Rough figures, taken from calculations and perturbed at random.

Within approximate DFT-r2SCAN, the ε(+/0) − Ev for O on F's site next to a vacancy of F in CaF2 (Fm-3m) comes to 2.86 eV.
Based on approximate r²SCAN (Ansatz, on a learned potential's structure, mesh ang: 32, spin orbit: True), the segregation energy normalised per defect for a Σ9(114) W grain boundary with O segregated to interstitial position 1 in a supercell of 2 GB unit cells is estimated at about -2.1 eV.
Within approximate r²SCAN (Ansatz, on VASP's structure), the n-SBH change for the Al-for-Si substitution in layer 2 of a-Ti₀.₅₀Si₀.₅₀/Si interface sample 7 (site 3, NN: 1 Ti + 4 Si) comes to about 0.19 eV.
At the approximate r²SCAN+rVV10 level, the work of separation for the P6̄2m Pt₂Ge (101̄0)/Fm3̄m Ni (100) interface is 3.78 J/m².
The table lists the approximate dielectric-dependent hybrid+SOC Ev(β-Ga₂O₃) - Ev(β-In₀.₂₅Ga₁.₇₅O₃) for the β-Ga₂O₃–β-(In₀.₁₂₅Ga₀.₈₇₅)₂O₃ heterointerface, strained to β-Al₀.₂₅Ga₁.₇₅O₃ (2̄01) (remark: this method failed a lab check: barrier for holes) as -0.30 eV.
Entry for monolayer PtSeTe stacked on monolayer HfSeS (remark: unreliable, as it has next to no gap): approximate r²SCAN+rVV10 with HSE06 band edges Ec(PtSeTe) - Ec(HfSeS) = 1.09 eV.
The E_seg relative to the bulk obtained with approximate HSE06 (VASP, unrelaxed, k points: 2) for S for Si in the film (site 1, with 4 Ti and 1 Si as neighbours) at a contact of amorphous Ti0.50Si0.50 on Si, sample 1 is -2.3 eV.
For the complex binding energy (energy cost of separating the pair) for neutral defects of the Al_Y-F_O complex in cubic yttrium sesquioxide (#206), approximate DFT-HSE06 yields about 0.38 eV.
[approximate DFT-r2SCAN] The E_rel (lowest found at r = 5.45 Å, q = -4, zero at the nearest pair) for the Zn_Ga-V_Ga complex in zincblende gallium monophosphide (#216) (remark: Zn_Ga–v_Ga can rearrange into a lower defect) is -0.35 eV.
The Ec(KTaO₃) - Ec(SrZr₀.₇₅Hf₀.₂₅O₃) for the SrZr₀.₇₅Hf₀.₂₅O₃–KTaO₃ heterointerface, strained to SrZr₀.₇₅Hf₀.₂₅O₃ (001) (remark: this method failed a lab check: barrier for electrons), according to approximate dielectric-dependent hybrid+SOC, is -2.0 eV.
